Formula; Symmetry; Theory; 450 nm reflectance [%]
Y6Co2Mn; Immm; ML-DFT-r2SCAN; 53.2
CaSc3Ir8; R3m; ML-DFT-r2SCAN; 68.9
BaSr3AlIn2Ir2; Cm; ML-DFT-r2SCAN; 45.0
Tb4Au2O; I4/mmm; ML-DFT-r2SCAN; 44.7
W2Ga5; P4/mbm; ML-DFT-r2SCAN; 48.4
W6Pd4C; Pbam; ML-DFT-r2SCAN; 55.3
Nb2CoPt9; P4/mmm; ML-DFT-r2SCAN; 62.8
ScMn3Ru4; R-3m; ML-DFT-r2SCAN; 55.7
Nb5Rh; Cmmm; ML-DFT-r2SCAN; 60.1
Ba3NiIn11; P4/mmm; ML-DFT-r2SCAN; 62.5
CaYZn2Al2; P-3m1; ML-DFT-r2SCAN; 45.2
SrCu8P4; I4/m; ML-DFT-r2SCAN; 42.0
PdCu2Au3In3; P-62m; ML-DFT-r2SCAN; 61.7
CaFeSb2; P4/nmm; ML-DFT-r2SCAN; 41.2
ScNi4Co; C2/m; ML-DFT-r2SCAN; 57.0
Sr4Cu2Al; R-3m; ML-DFT-r2SCAN; 44.9
Lu2FeCo5B2; P4/mbm; ML-DFT-r2SCAN; 52.2
Sr3Al4Ge2; P-62m; ML-DFT-r2SCAN; 58.1
Dy4PtAl3; P4/mmm; ML-DFT-r2SCAN; 55.8
Sr3Pt2P4; C2/m; ML-r2SCAN+rVV10; 36.6
Hf2Nb2Bi4Se13; Imm2; ML-r2SCAN+rVV10; 37.6
Sm8YGe7Ru8; P-3m1; ML-DFT-r2SCAN; 47.6
BaAgAl; I4mm; ML-DFT-r2SCAN; 52.0
Ga12Zn6Sn; R-3m; ML-DFT-r2SCAN; 83.8